These calculated values have been blurred a little, so none is exact

| Crystal | Case | Functional | Binding energy evaluated at mid-gap [eV] |
|---|---|---|---|
| 4H-SiC | Sc on the Si sublattice and one Cl atom in place of a host C atom on neighbouring sites | approximate HSE06 | 2.42 |